Estimated by a model fitted to DFT

ML-estimated HSE06 gives the 1NN complex of the Na_i defect with B at a site normally held by Hf in monoclinic HfO2 in P21/c a binding energy of the pair in charge state +1 of 1.22 eV.